# Neural-network predictions for known or invented materials

formula, symmetry, system, theory, work function [eV]
Pd1 Ru1 Sc2(111) slab, Fm3̄m, -, ML-DFT (PBEsol), 3.64
Mn11Si, Cmmm, (100) surface, ML-DFT (r2SCAN), 4.26
SrYNi10, Pmmm, (111) surface, ML-DFT (PBEsol), 3.86
Ag2 Ni4 Pd6 Pt5 Sn3(12̄0) slab, P1, -, ML-DFT (r2SCAN), 4.82
Nb6 O1(001) slab, C2/m, -, ML-DFT (r2SCAN), 4.34
B4 Nb2 Ta1(001) slab, Immm, -, ML-DFT (r2SCAN), 3.99
Mg4 O1 Ti4(130) slab, I4/m, -, ML-DFT (r2SCAN), 3.57
As15 Ni28 Ti7 Tl1(101̄0) slab, P3̄m1, -, ML-DFT (r2SCAN), 4.60
Ca1 Ga4 S3 Se1 Sr3(110) slab, Ibam, -, ML-DFT (r2SCAN), 3.00
Ni1 Ti2 V1(331) slab, Fm3̄m, -, ML-DFT (r2SCAN), 3.89
P1 Se2 Si1 Zr2(113) slab, P4̄m2, -, ML-DFT (r2SCAN), 4.54
Al1 Pd2 Pt6(101) slab, P4₂/mnm, -, ML-DFT (r2SCAN), 5.14